All results below come from a machine-learned surrogate that estimates what the named method would give; none is a calculation or measurement. Some random noise has been added.

The ML-predicted hybrid DFT (HSE06) value of the E_bind (neutral pair from neutral constituents, isolated defects minus complex) for O on Ge's site next to interstitial Hf in zinc-blende SiGe (F-43m, an ordered alloy) is about 2.7 eV.
Method: ML-predicted hybrid DFT (HSE06); property: binding energy (positive if they attract) (between neutral defects); structure: $\mathrm{V_{Si}}$-$\mathrm{Ni_{i}}$ in Si; value: 3.51 eV.
As for one Fe atom in an interstitial position added to a monovacancy with three Sn substituted in its first shell in diamond cubic Si (Fd$\bar{3}$m, No. 227), the trap binding energy (last interstitial only, all species neutral, positive if trapped) with ML-predicted hybrid DFT (HSE06) comes out at 2.05 eV.
The ML-predicted hybrid DFT (HSE06) value of the incremental interstitial binding energy for a single In3V defect in diamond cubic elemental silicon after capturing Ru at an interstitial site (remark: all defects neutral) is 2.1 eV.
According to ML-predicted hybrid DFT (HSE06), the Eb (energy cost of separating the pair) for neutral pair from neutral constituents for a nearest-neighbor Fe_{i}–Mg_{Ge} pair in zinc-blende SiGe (F-43m, an ordered alloy) equals 1.85 eV.
Turning to a vacancy with two Mg on neighbouring lattice sites in diamond cubic Si (Fd-3m) with the H_i defect attached, the ML-predicted hybrid DFT (HSE06) attachment energy (one extra neutral interstitial joining a neutral cluster, positive if bound) amounts to 2.22 eV.
Entry for the complex formed by F in an interstitial position and Cl in an interstitial position in Ge (germanium): ML-predicted hybrid DFT (HSE06) E_bind (energy released on pairing) for neutral defects = 0.5 eV.
Turning to a single Ni interstitial added to the vacancy-centred C4V cluster in diamond-cubic Ge (Fd-3m) (remark: all defects neutral), the ML-predicted hybrid DFT (HSE06) interstitial-to-cluster binding energy amounts to about 2.0 eV.
The ML-predicted hybrid DFT (HSE06) Eb (neutral pair from neutral constituents, positive = bound) for Se(Si)–Fe(Si) in zinc-blende SiGe (ordered alloy structure) is about 1.8 eV.
For reference, the ML-predicted hybrid DFT (HSE06) capture energy (drop in energy on adding one neutral interstitial to the neutral cluster) for diamond cubic Si containing H at an interstitial site attached to a complex of one vacancy and one Te on adjoining lattice sites is 2.38 eV.
The table lists the ML-predicted hybrid DFT (HSE06) total binding energy (fully separated minus clustered, neutral charge states throughout) for a single N3AsV defect in diamond-cubic Ge as 6.75 eV.
Based on ML-predicted hybrid DFT (HSE06), the cumulative binding energy for the vacancy-centred Sn3MgV cluster in diamond cubic Si (Fd3̄m) (remark: all defects neutral) is estimated at 3.9 eV.
For the trap binding energy (last interstitial only, all species neutral, positive if trapped) of the defect in diamond-cubic Ge (Fd-3m) made by adding an interstitial F atom to the vacancy-centred B2V cluster, ML-predicted hybrid DFT (HSE06) yields 2.9 eV.
